ML estimates:

P63/mmc Os(0001) on P-3m1 SrMg2Sb2(10-11) by ML-r2SCAN+rVV10 with HSE06 band edges (remark: this method failed a lab check) -> electron barrier 0.26 eV
Mn2RhGa (Imm2, #44) by ML-PBEsol -> resistivity at 300 K 64 μΩ cm
HfSn2O6 (P-43n), neutral O vacancy, O-rich by ML-r2SCAN -> defect formation energy 4.07 eV
amorphous Sr20.6Hf15Ta4O60.5 by ML-r2SCAN with HSE06's shift (remark: a learned potential made the glass; this method failed a lab check) -> predicted Tauc gap 5.23 eV
rhombohedral AgScO2 (0001)/cubic Gd3Ga5O12 (110) stack by ML-r2SCAN+rVV10 (remark: this method failed a lab check) -> work of separation 2.03 J/m²
NaAlSe2 (Pna2_1, #33) by ML-HSE06 -> electronic permittivity 4.16
Sc2MgGeC (P4/mmm), (112) surface by ML-LDA -> work function 3.25 eV
BaPbHgO2I2 (Cm, #8) by ML-r2SCAN+rVV10 -> mean electron mass 0.73 electron masses